{"formula": "Na8Ti5O14", "sg": "P-1", "case": "neutral O vacancy, O-rich", "xc": "ML-DFT (r2SCAN)", "E_form [eV]": 5.80}
{"formula": "monoclinic MgAl2ZrN4 (magnesium aluminum zirconium nitride)", "sg": "Pc, no. 7", "case": "neutral N vacancy, N-rich conditions", "xc": "ML-DFT (r2SCAN)", "E_form [eV]": 4.87}